Approximate values: calculated results with some random noise added.

The table lists the approximate r2SCAN (+1/−2) transition level above the valence band for a nitrogen substitutional on oxygen adjacent to an yttrium substitutional on titanium in anatase (titanium(IV) oxide) as about 1.37 eV.
The predicted (0/−1) acceptor level below the conduction band for Hf on Al's site next to a vacancy of Al in α-Al2O3 (R-3c), using approximate HSE06, is 6.49 eV.
The migration barrier for 3D percolation obtained with approximate HSE06 for the selenium–vacancy pair moving on the phosphorus sublattice in zincblende gallium monophosphide (q = +2) (remark: The guest and the vacancy have formal charges of one sign, so they may repel, and be kept together only by the definition; The lowest form's or the saddle's largest moves, in the smaller cell and then in HSE06, add up to over 0.8 Å, so HSE06's value is less sure) is about 3.15 eV.
Result for the In0.1875Ga0.8125As0.8125Sb0.1875/GaAs0.5625Sb0.4375 heterojunction on a (001) InP substrate, approximate HSE06 + SOC level, E_c(GaAs0.5625Sb0.4375) - E_c(In0.1875Ga0.8125As0.8125Sb0.1875): about 0.54 eV.
Question: For arsenic on the gallium site in ZB gallium monoarsenide, what is the (+2/+1) double donor level above the valence band in approximate HSE06? Answer: 0.7 eV.
Property: E_v(In0.25Ga0.75N) - E_v(GaN); system: the In0.25Ga0.75N/GaN(0001) interface; approximate HSE06 value: 0.30 eV.
Density functional theory with approximate HSE06 puts the E_bind for neutral pair from neutral constituents (isolated defects minus complex) for a beryllium substitutional on gallium adjacent to a hydrogen interstitial defect in cubic gallium(III) antimonide at 0.68 eV.
Result for platinum at a substitutional site adjacent to a hydrogen interstitial defect in diamond cubic elemental silicon (Fd-3m), approximate HSE06 level, E_bind for neutral pair from neutral constituents (isolated defects minus complex): 1.89 eV.
Turning to interstitial ruthenium (Ru_i) diffusion in garnet Y3Al5O12 (q = +1, unpaired electrons: 1), the approximate r2SCAN 3D migration energy E_m (upper bound) amounts to about 0.7 eV.
Approximate HSE06 | W migration by the interstitial mechanism in ZnS (F-43m, zinc-blende, charge 0) (remark: The program warned of excitonic_instability at the lowest form or on the highest hop, so an electronic state may not be the lowest; At the highest saddle the closed shell isn't the lowest electronic state; If the spin changes on the way, to 4 unpaired electrons, the barrier in r2SCAN could be as low as 0.61 eV; If the spin changes on the way, to 4 unpaired electrons, the barrier in HSE06 could be as low as 0.64 eV; If the spin changes on the way, to 2 unpaired electrons, the barrier in r2SCAN in the smaller cell could be as low as 0.98 eV) | migration barrier for 3D percolation | 2.10 eV
Approximate r²SCAN+rVV10 | Ia-3 Sc2O3(100) on P42/mmc PtS(101) | work of separation per unit area | 0.94 J/m²
The table lists the approximate HSE06 migration energy (E_m) parallel to [0 0 1] for interstitial hafnium (Hf_i) diffusion in α-quartz germanium(IV) oxide (q = +2) (remark: The program warned of excitonic_instability at the lowest form or on the highest hop, so an electronic state may not be the lowest; At the highest saddle the closed shell isn't the lowest electronic state) as about 2.27 eV.
The approximate r2SCAN functional places the diffusion activation energy Q for the titanium–vacancy pair moving on the copper sublattice in fcc copper at 1.65 eV.
Checked the approximate r2SCAN dopant energy at the interface relative to that in bulk GaAs for interfacial H_i in GaAs/Ge(001) (1.55 × 10¹⁴ atoms per square centimeter) (remark: another sort of site lies lower) and got about -0.4 eV.
Estimated grain boundary segregation energy per defect for a Σ9(221) CSL boundary in Rh with S inserted interstitially at site 1 (approximate r2SCAN): about -1.13 eV.
For a phosphorus substitutional on silicon adjacent to a hydrogen interstitial defect in 4H-carborundum, the approximate r2SCAN (+2/0) transition level above the valence band is about 1.1 eV.
The predicted E_c(BiI3) - E_c(GeSe) for a BiI3/GeSe heterobilayer, using approximate r²SCAN+rVV10 with HSE06 band edges, is -1.02 eV.
